| compound | space group | theory | remark | highest optical phonon frequency at Γ [1/cm] |
|---|---|---|---|---|
| CdSnNa₂Br₆ | R3 | ML-r2SCAN+rVV10 | without LO-TO splitting | 187 |
| FeVO₄ (iron vanadate) | C2/m | ML-r2SCANh | without LO-TO splitting | 942 |
| LaGd2N3O12 | P-1 | ML-DFT (r2SCAN) | without LO-TO splitting | 1417 |
| K₂Ga₂NiH₈Pd | Fmm2 | ML-DFT (r2SCAN) | without LO-TO splitting | 2234 |